Estimates, from a fitted model

For each compound: ML-estimated E_g [electronvolts]; ML-estimated Debye temperature Θ_D [K]; ML-estimated formation energy [eV/atom]; ML-estimated mean atomic volume [Å³]
Cu1.92O0.99N0.036B0.054 is 2.4 208 -0.60 12.8
Sr4Bi6O13 is 2.8 234 -1.96 17.6
Lu2MnWO8 is 2.2 395 -2.92 11.5
As1.8V0.2Se3 is 1.3 177 -0.20 25
Cs2HYI6 is 3.8 106 -1.49 43
KScZn2Br2O3 is 5.2 238 -2.26 22
AgPr2Te3I is 1.3 160 -1.33 33
Na2AgP (Cmcm) is 1.2 260 -0.38 22
CeSO is 2.2 353 -3.02 18.2
Cs2ZnHg3Se5 is 1.8 133 -0.73 31
GaSb2H15C5I4 is 2.5 152 -0.09 17.1
Cu1.68Ag0.32ZnSnSe4 is 1.0 239 -0.48 23
Cs2MgSi3Se8 is 2.9 163 -1.02 30
Y2Zr2O7 is 4.8 582 -3.84 13.1
K2Ga2SnS6 is 2.6 221 -1.05 26
ZrP2O6F2 is 6.1 397 -2.99 13.7